Approximate values from a learned model for materials that may not exist (not first-principles results).

We ran ML-RPBE on the (010) surface of Cr6GeSn in Pc and found that its E_ads(O) from RPBE is -1.25 eV. We ran ML-r2SCAN+rVV10 on Pb3(BaF2)11(PF6)6 in C2/m and found that its estimated energy gap is 5.64 eV.